These calculated values have been blurred a little, so none is exact

Q: What does approximate HSE06 give for migration of the Hf interstitial in θ-aluminium oxide (charge state +4) (remark: The lowest form distorts the whole of the smaller supercell, so paths through it had only the larger one's lighter search; In r2SCAN a form with the displaced host atom further from the guest, or the host further rearranged, lies up to 0.3 eV below the lowest compact form)?
A: The E_mig along [0 1 0] is 2.47 eV.